Importantly, the ML-estimated band gap of Na2Cu2GdS4 is 1.81 electron volts.

Q: What is the ML-estimated band gap of SnGe2S6?
A: 3.02 eV.

Key facts about RbCr2FeO8 (space group P21/c)
• ML-estimated band gap E_g: 1.38 eV

Furthermore, Ni0.95Co0.05P2 exhibits an ML-estimated energy gap of 0.57 electron volts.

Typical value at room temperature, ML-estimated bandgap of MnCuSnSbS4: 2.1 eV

We study Sn0.5TeSi0.5, whose ML-estimated fundamental gap is 0.47 eV.

As discussed, the ML-estimated band-gap energy of Cd0.98Zn0.02Te is 1.6 electronvolts.